Neural-network predictions for known or invented materials (not calculations).

Compound & Symmetry & Functional & Remark & Result \\
\hline
TlRb$_{2}$K$_{2}$HF$_{6}$ & C2/m, no. 12 & ML-r²SCAN & - & electron effective mass 1.4 mₑ \\
SnCs$_{2}$Sb$_{2}$S$_{6}$ & P$\bar{3}$, no. 147 & ML-r2SCAN+rVV10 & - & shear modulus 14 GPa \\
amorphous Si85Sr15 oxynitride with 17% N & - & ML-r²SCAN & a learned potential made the glass & ΔE$_{f}$ -2.6 eV/atom \\
Y$_{2}$CaO$_{3}$ & P$\bar{3}$m1, no. 164 & ML-r²SCAN & - & predicted energy band gap 0.0 eV \\